PdAu₅Bi₄ [No. 79]; ML-DFT (r2SCAN); least unscreened plasma energy over polarisations: 4.78 eV
Sc₄GaC₂S [No. 187]; ML-DFT (r2SCAN); least unscreened plasma energy over polarisations: 0.10 eV
Ba₂TiIn₇ [No. 99]; ML-DFT (r2SCAN); least unscreened plasma energy over polarisations: 1.58 eV
Nb3Rh2Ir3 [Immm]; ML-DFT (r2SCAN); least unscreened plasma energy over polarisations: 3.85 eV
Zr₂Co₁₂P₇ [No. 174]; ML-DFT (r2SCAN); least unscreened plasma energy over polarisations: 0.88 eV
Ba₂Mo₃As₃ [No. 187]; ML-DFT (r2SCAN); least unscreened plasma energy over polarisations: 0.59 eV
BaZn₆Ge₂Pt [No. 166]; ML-DFT (r2SCAN); least unscreened plasma energy over polarisations: 3.00 eV
ScMg₄Zn₃ [No. 123]; ML-DFT (r2SCAN); least unscreened plasma energy over polarisations: 5.02 eV
PaHPdBr [No. 160]; ML-r2SCAN+rVV10; least unscreened plasma energy over polarisations: 0.59 eV
Y₄Mg₃Ga [No. 166]; ML-DFT (r2SCAN); least unscreened plasma energy over polarisations: 2.84 eV
MoPd₁₂Al₃ [No. 123]; ML-DFT (r2SCAN); least unscreened plasma energy over polarisations: 2.02 eV
La₂Mo₄Ge₃P [No. 115]; ML-DFT (r2SCAN); least unscreened plasma energy over polarisations: 2.06 eV
K2Zn3ScF12 [R-3m]; ML-DFT (r2SCAN); least unscreened plasma energy over polarisations: 0.21 eV
Co₈Sn [No. 139]; ML-DFT (r2SCAN); least unscreened plasma energy over polarisations: 5.26 eV
SnIr₄As₂ [No. 12]; ML-r2SCAN+rVV10; least unscreened plasma energy over polarisations: 2.30 eV
LaCo₃Pb₂ [No. 194]; ML-DFT (r2SCAN); least unscreened plasma energy over polarisations: 2.29 eV
Os₄Rh₅Au [No. 115]; ML-DFT (r2SCAN); least unscreened plasma energy over polarisations: 4.12 eV
Ba12In2Si3IrAu6 [R-3m]; ML-DFT (r2SCAN); least unscreened plasma energy over polarisations: 1.24 eV
La₃Sn₂Te₄O₃ [No. 71]; ML-r2SCAN+rVV10; least unscreened plasma energy over polarisations: 0.38 eV
Ga₁₄AgSb [No. 123]; ML-DFT (r2SCAN); least unscreened plasma energy over polarisations: 8.11 eV
Ba₆Mg₃Cu₂Si₈Pd₉ [No. 160]; ML-DFT (r2SCAN); least unscreened plasma energy over polarisations: 1.59 eV
GaNi₂Ge [No. 62]; ML-DFT (r2SCAN); least unscreened plasma energy over polarisations: 3.43 eV
YbAgSb [No. 62]; ML-DFT (r2SCAN); least unscreened plasma energy over polarisations: 1.12 eV
La₂Sc₃Ni₅ [No. 59]; ML-DFT (r2SCAN); least unscreened plasma energy over polarisations: 2.01 eV
YSbTe [P4/nmm]; ML-r2SCAN+rVV10; least unscreened plasma energy over polarisations: 0.75 eV
Mg₂Sr₃Sb [No. 38]; ML-DFT (r2SCAN); least unscreened plasma energy over polarisations: 1.32 eV
YPt₇Bi₂P₂ [No. 139]; ML-DFT (r2SCAN); least unscreened plasma energy over polarisations: 3.36 eV
Nb₂MoCo [No. 123]; ML-DFT (r2SCAN); least unscreened plasma energy over polarisations: 4.79 eV
Hf₃Ti₂Zn [No. 65]; ML-DFT (r2SCAN); least unscreened plasma energy over polarisations: 2.18 eV
Hf₅Ru₆Zn [No. 71]; ML-DFT (r2SCAN); least unscreened plasma energy over polarisations: 4.19 eV
TaRh5Pt2 [P4/nnc]; ML-DFT (r2SCAN); least unscreened plasma energy over polarisations: 4.64 eV
Zr₃Sn₇ [No. 7]; ML-DFT (r2SCAN); least unscreened plasma energy over polarisations: 1.89 eV